Wherever a method is named below, the value is a machine-learned estimate of what it would give, not a calculation or measurement. Some random noise has been added.

In this work, the binding energy Eb (positive means attraction) for neutral defects for S on O's site next to interstitial Ag in rhombohedral LaAlO3 (R-3c) at the surrogate DFT-HSE06 level is 0.1 eV.
If you need the work of adhesion (energy per area to part the interface into relaxed surfaces, leaving the impurity where the energy is lower) for Ag(001) on ZrO₂(101) (tetragonal zirconia type) with 1.3e15 S atoms per square centimetre trapped beneath the film (remark: this method failed a lab check: a work of adhesion's change between two substrates), surrogate r²SCAN+rVV10 gives 0.27 J/m^2.
Note on interstitial F at the junction of Pt₃In and Si(001) (remark: an idealized interface): best-site segregation energy with surrogate DFT-r2SCAN is about -1.7 eV.
If you need the binding energy (positive if they attract) (between neutral defects) for a defect pair of a substitutional Br impurity at the C site and a B interstitial in 4H-SiC, surrogate DFT-HSE06 gives 0.31 eV.
The binding energy (positive if they attract) (between neutral defects) obtained with surrogate DFT-HSE06 for a substitutional Y atom complexed with a substitutional Mo atom in Si is 2.9 eV.
Note on one Mo atom in an interstitial position bound to the As4V complex in Ge (remark: all defects neutral): stepwise interstitial binding energy with surrogate DFT-HSE06 is 2.2 eV.
Density functional theory with surrogate r²SCAN+rVV10 puts the relaxed work of adhesion for Sn(100) on TiSi₂(001) (C49 type) with an amount of Si equivalent to 0.50 ML between them (remark: this method has passed no lab check, and failed one on pairs that react) at 1.2 J/m^2.
